Machine-learning estimates, not calculations

With ML-r2SCAN, we obtain for interstitial W diffusion in germanium dioxide (P42/mnm) (rutile, q=+2) a migration barrier of 1.81 eV.
With ML-r2SCAN, we obtain for Zr migration by the interstitial mechanism in AlAs (F-43m) (zinc-blende, charge +4) a migration barrier of 2.24 eV.
With estimated HSE06, we obtain for interstitial Ti diffusion in zirconia (P21/c) (monoclinic, q=0) a migration barrier of 2.42 eV.
Calculations on interstitial Ta diffusion in silicon carbide (P63mc) (4H, q=-1) with ML-estimated HSE06 yield a migration barrier of 2.27 eV.
With surrogate r2SCAN, we obtain for vacancy-mediated F diffusion on the N sublattice in gallium nitride (P63mc) (wurtzite, q=+1) a migration barrier of 3.78 eV.
With surrogate r2SCAN, we obtain for vacancy-mediated Cd diffusion on the Si sublattice in silicon (Fd-3m) (diamond-cubic, q=+2) a migration barrier of 1.45 eV.
With ML-r2SCAN, we obtain for interstitial Co diffusion in SiGe (F-43m) (ordered zinc-blende, q=0) a migration barrier of 0.43 eV.
With ML-predicted r2SCAN, we obtain for interstitial Be diffusion in carbon (Fd-3m) (diamond-cubic, q=0) a migration barrier of 1.89 eV.
With estimated r2SCAN, we obtain for vacancy-mediated Si diffusion on the O sublattice in hafnium oxide (Pca21) (polar orthorhombic, q=0) a migration barrier of 2.28 eV.
With ML-r2SCAN, we obtain for vacancy-mediated Be diffusion on the Y sublattice in yttrium oxyfluoride (R-3m) (rhombohedral, q=-4) a migration barrier of 2.34 eV.
With ML-predicted r2SCAN, we obtain for Cl migration by the interstitial mechanism in CdTe (F-43m) (zinc-blende, charge +3) a migration barrier of 0.94 eV.
Calculations on interstitial Lu diffusion in germanium (Fd-3m) (diamond-cubic, q=+1) with estimated r2SCAN yield a migration barrier of 1.5 eV.
With ML-r2SCAN, we obtain for interstitial Mn diffusion in aluminum nitride (P63mc) (wurtzite, q=+3) a migration barrier of 2.21 eV.
With surrogate r2SCAN, we obtain for Sr migration by the vacancy mechanism in GaSb (F-43m) (zinc-blende, on Ga's site, paired with a vacancy of Ga, charge +2) a migration barrier of 1.94 eV.
With ML-estimated r2SCAN, we obtain for interstitial C diffusion in scandium oxide (Ia-3) (bixbyite, q=+2) a migration barrier of 1.87 eV.
With estimated r2SCAN, we obtain for interstitial Pd diffusion in tin dioxide (P42/mnm) (rutile, q=0) a migration barrier of 0.41 eV.